Surrogate-model predictions

When NiB(110) [Cmcm] on LiO(0001) [P6₃/mmc] is calculated with ML-estimated r2SCAN+rVV10 (remark: this method failed a lab check: work of separation), the work of separation W_sep is 1.09 J/m^2.